Values estimated by a neural network for materials that may not exist (not first-principles results)

ML-r2SCAN with HSE06 band edges run on Ga2MgSrO5 [#166], Ga-site Si (Si_Ga) (remark: further charges may be stable) finished: (+/0) CTL above the VBM = 4.3 eV